Surrogate-model predictions

## MnIr(101)/CaF<sub>2</sub>(110) interface
surrogate r2SCAN+rVV10 results
remark: this method failed a lab check: work of separation
work of separation per unit area: 0.78 J/m²

## MoP(10-10)/RuO<sub>2</sub>(101) interface
surrogate r2SCAN+rVV10 results
work of separation per unit area: 2.21 J/m²

## SiO2(100) (P41212) grown on Tl2PtCl6(110) (Fm-3m)
surrogate r2SCAN+rVV10 results
work of separation per unit area: 1.08 J/m²

## hexagonal GaN(10-10)/Sr<sub>2</sub>Ge(001) interface
surrogate r2SCAN+rVV10 results
work of separation per unit area: 1.43 J/m²

## Ta<sub>3</sub>AlC<sub>2</sub>(0001)/CaNb<sub>2</sub>O<sub>6</sub>(010) interface
surrogate r2SCAN+rVV10 results
remark: this method failed a lab check: work of separation
work of separation per unit area: 2.38 J/m²

## KLaO<sub>2</sub>(0001)/Sc<sub>2</sub>S<sub>3</sub>(001) interface
surrogate r2SCAN+rVV10 results
work of separation per unit area: 0.29 J/m²

## Al(111)/SnSe<sub>2</sub>(0001) interface
surrogate r2SCAN+rVV10 results
remark: this method failed a lab check: work of separation
work of separation per unit area: 1.37 J/m²

## I4/mmm TaNi2(110) on P6/mmm LaGa2(0001)
surrogate r2SCAN+rVV10 results
work of separation per unit area: 3.64 J/m²